Estimates for ideal, clean interfaces

Q: What does estimated r2SCAN+rVV10 give for La(001) on MoB(110) (α-MoB structure) (remark: this method has passed no lab check, and failed one on pairs that react)?
A: The separation work is 2.78 J m-2.

Task: estimate the estimated r2SCAN+rVV10 result for an orthorhombic NiGe(101)/rhombohedral Y6WO12(11-20) junction (remark: this method failed a lab check: work of separation).
Answer: ideal work of separation (W_sep) 1.08 J m-2

Q: What does estimated r2SCAN+rVV10 give for Fm-3m ScS(100) on P42/nmc HfO2(100) (remark: this method failed a lab check: work of separation)?
A: The ideal work of separation (W_sep) is 1.22 J m-2.

Q: What does estimated r2SCAN+rVV10 give for an orthorhombic CsPbBr3(010)/orthorhombic Na2PtO2(001) junction?
A: The ideal work of separation (W_sep) is 0.53 J m-2.

Q: What does estimated r2SCAN+rVV10 give for I4/mcm Cr5B3(001) on Pm-3m YAg(100)?
A: The ideal work of separation (W_sep) is 3.59 J m-2.

Q: What does estimated r2SCAN+rVV10 give for a MgCu2-type YNi2(100)/rhombohedral ScAlCO(01-12) junction (remark: this method failed a lab check: work of separation)?
A: The ideal work of separation (W_sep) is 1.87 J m-2.

Q: What does estimated r2SCAN+rVV10 give for Pm-3n Mo3Ga(111) on Fm-3m Ag(110)?
A: The ideal work of separation (W_sep) is 2.95 J m-2.

Task: estimate the estimated r2SCAN+rVV10 result for a CsCl-type VTc(100)/orthorhombic ScGe(111) junction.
Answer: ideal work of separation (W_sep) 3.66 J m-2

Task: estimate the estimated r2SCAN+rVV10 result for a hexagonal Zr5Si3(10-10)/monoclinic ZrTe3(10-1) junction.
Answer: ideal work of separation (W_sep) 2.48 J m-2

Task: estimate the estimated r2SCAN+rVV10 result for P4/mmm FePt(001) on P21/c Co2Al9(011).
Answer: ideal work of separation (W_sep) 4.44 J m-2

Task: estimate the estimated r2SCAN+rVV10 result for a cubic Ir(111)/cubic LaPd3(100) junction.
Answer: ideal work of separation (W_sep) 3.6 J m-2

Q: What does estimated r2SCAN+rVV10 give for an α-Co2Si(100)/cubic SnTe(100) junction (remark: this method failed a lab check: work of separation)?
A: The ideal work of separation (W_sep) is 2.55 J m-2.